| Compound | Symmetry | Theory | Remark | Estimated onset above band gap [eV] |
|---|---|---|---|---|
| Au₂CrO₆ | Aea2 | ML-r²SCAN shifted to the HSE06 gap | - | 0.260 |
| Sr3In2H12 | P-3m1 | ML-r²SCAN shifted to the HSE06 gap | - | 0.526 |
| Ti(AsCl3)2(AsCl6)2 | P21/c | ML-r²SCAN+U+rVV10 shifted to the HSE06 gap | - | 0.048 |
| FeHMnMoO₅ | Pnma | ML-r²SCAN shifted to the HSE06 gap | - | 0.102 |
| NbO₁₂P₃Zr | R3c | ML-r²SCAN shifted to the HSE06 gap | - | 0.090 |
| H₁₀HoN₃Ni₉O₉ | P1̄ | ML-r²SCAN+rVV10 shifted to the HSE06 gap | 4f levels left out | 0.204 |
| C₆H₄ZnF₃O₂ | P1̄ | ML-r²SCAN+rVV10 shifted to the HSE06 gap | - | 0.070 |
| Bi₃O₈Tc | P2₁/c | ML-r²SCAN shifted to the HSE06 gap | - | 0.120 |
| CsAt2 | I4/mmm | ML-r²SCAN+rVV10 shifted to the HSE06 gap | - | 0.051 |
| Rb₃ScSe₃ | P6₃/mmc | ML-r²SCAN+rVV10 shifted to the HSE06 gap | - | 0.237 |
| C₁₀H₁₂N₂O₄Se | P1̄ | ML-r²SCAN+rVV10 shifted to the HSE06 gap | - | 0.067 |
| Li₈MnO₆ | R3̄ | ML-r²SCAN+U shifted to the HSE06 gap | - | 0.164 |
| AgF₅Ni | C2/c | ML-r²SCAN+U shifted to the HSE06 gap | - | 0.079 |
| Ag2SiTeO6 | Pmmn | ML-r²SCAN+U shifted to the HSE06 gap | - | 0.789 |
| strontium phosphate (Sr₃(PO₄)₂) | Amm2 | ML-r²SCAN shifted to the HSE06 gap | - | 0.847 |
| BeBr₈Tl₆ | Fm3̄m | ML-r²SCAN+rVV10 shifted to the HSE06 gap | - | 0.163 |
| RbCsAgAs | P21/m | ML-r²SCAN+rVV10 shifted to the HSE06 gap | - | 0.310 |
| F₇K₂MoRb | Cm | ML-r²SCAN+U shifted to the HSE06 gap | - | 2.833 |
| Ca₄F₁₀OSr₂ | R3̄m | ML-r²SCAN shifted to the HSE06 gap | - | 0.220 |
| Mg2GaSbO6 | R3 | ML-r²SCAN+U shifted to the HSE06 gap | - | 0.175 |
| rubidium hexafluorostannate (Rb₂SnF₆) | P3̄m1 | ML-r²SCAN shifted to the HSE06 gap | - | 0.161 |
| Na4LiBF10 | C2/m | ML-r²SCAN shifted to the HSE06 gap | - | 0.061 |
| Cu₂HfKLiSe₃Te | P3 | ML-r²SCAN shifted to the HSE06 gap | - | 0.335 |
| ILaO₃Pb₂ | P4/nbm | ML-r²SCAN shifted to the HSE06 gap | - | 0.379 |
| Cd₆Hg₂MgS₉ | I4̄m2 | ML-r²SCAN+rVV10 shifted to the HSE06 gap | - | 0.020 |
| BrIMg | C2/m | ML-r²SCAN+rVV10 shifted to the HSE06 gap | - | 0.257 |
| Co₂CrO₆ | Aea2 | ML-r²SCAN shifted to the HSE06 gap | - | 0.133 |
| ZnF₂·H₂O | Cmcm | ML-r²SCAN shifted to the HSE06 gap | - | 0.866 |
| Rb4Nb3VO12 | Pm-3m | ML-r²SCAN shifted to the HSE06 gap + spin-orbit coupling | - | 0.319 |
| Ba₄In₅Lu₅Sr₆Te₂₅ | Pc | ML-r²SCAN+rVV10 shifted to the HSE06 gap | - | 0.364 |
| CeO₂Rb | R3̄m | ML-r²SCAN+U shifted to the HSE06 gap | - | 0.116 |
| Be₇HgS₂Te₁₄Zn₈ | P4/nmm | ML-r²SCAN+rVV10 shifted to the HSE06 gap | - | 0.628 |